In place of calculations or measurements, all entries below give a machine-learned model's estimate of what the named method would yield. Some random noise has been added.

Within the surrogate HSE06 approximation, the neutral-pair binding energy for Cd on the B sublattice immediately neighbouring Pd at an interstitial site in BN (P63/mmc) takes the value about 4.7 eV.
Applied to the nearest-neighbour pair of H on the O sublattice and a single S interstitial in zircon, ZrSiO4, surrogate HSE06 gives the neutral complex binding energy as about 3.7 eV.
In the case of a single Mg atom replacing Al next to one Cd atom in place of a host Al atom in AlN (P63mc) (remark: all defects neutral), the defect-pair binding energy from surrogate HSE06 is 1.0 eV.
Q: What is the surrogate HSE06 neutral-state binding energy for the Te-on-As substitution in the first coordination shell of a single P atom replacing As in BAs (F-43m)? A: about 1.2 eV.
For a pair of adjacent defects in monolayer WSe2 comprising the Zn adatom and substitutional P on the Se site, the surrogate HSE06 neutral-pair binding energy (positive when the pair is more stable than its separate neutral parts) is 2.2 eV.
For a system consisting of AlAs containing one Ti atom in an interstitial position and the Ge-on-Al substitution as nearest neighbours, the surrogate HSE06 defect binding energy (pair and separate parts all uncharged, positive means bound) is 0.9 eV.
Property: pairing energy (isolated neutral defects minus neutral pair, positive if bound); system: a single Pt atom replacing C as a nearest neighbour of substitutional Sc on the C site in C (Fd-3m); surrogate HSE06 value: 2.68 eV.
The surrogate HSE06 functional places the binding energy (separated minus paired, all defects neutral) for Br occupying one O site paired with an extra Zn atom between lattice sites at nearest-neighbour distance in rock-salt MgO at 0.45 eV.
With the surrogate HSE06 functional, the defect-defect binding energy for a complex of Pt substituting for Mo and a vacant S site at nearest-neighbour separation in monolayer MoS2 (remark: all defects neutral) works out to 2.5 eV.
For the Cd-on-Ga substitution next to S at an interstitial site in zinc-blende GaP, the surrogate HSE06 pair dissociation energy (energy needed to split the neutral pair into isolated neutral defects) is 0.5 eV.
Q: What is the surrogate HSE06 pairwise binding energy for a pair of adjacent defects in Al2O3 (R-3c) comprising one Mo atom in place of a host Al atom and Be at a site normally held by Al (remark: all defects neutral)? A: 2.48 eV.
Note on the 1NN complex of substitutional Bi on the Al site with an extra Al atom between lattice sites in zinc-blende AlAs: pair binding energy (energy of the isolated neutral defects minus that of the neutral pair) with surrogate HSE06 is 0.4 eV.
For the Al_i defect and Hf substituting for Zn side by side in zinc-blende ZnTe (remark: all defects neutral), the surrogate HSE06 pair binding energy is 1.44 eV.
The surrogate HSE06 data give the binding energy for an interstitial Pd atom next to a single Pd interstitial in WSe2 (P63/mmc) (remark: all defects neutral) as 0.78 eV.
For a complex of the Cu-on-Zn substitution and interstitial Pd at nearest-neighbour separation in zinc-blende ZnTe, the association energy (energy released on pairing, with all species neutral) expected from surrogate HSE06 is about 2.0 eV.
Based on surrogate HSE06, the pair binding energy (energy of the isolated neutral defects minus that of the neutral pair) for a single Sn atom replacing Ga and the Ga monovacancy on neighbouring sites in GaSb is estimated at 0.82 eV.
